Estimates, from a fitted model

Each compound, then its ML-estimated band gap [electronvolts]
Mn₀.₉₈Si₀.₀₂O₂ | 1.01
Mg0.97Ga1.38Fe0.6O4 | 2.56
Ga3NiTe5 | 0.69
BaCeLiSb3 | 0.33
Ba₀.₇Sr₀.₃CdO₂ | 2.97
Ca₀.₄Sn₀.₆YCuSe₃ | 1.35
W₀.₈Ti₀.₂Se₂ | 0.86
NaFeSb₂W₃O₁₄ | 2.17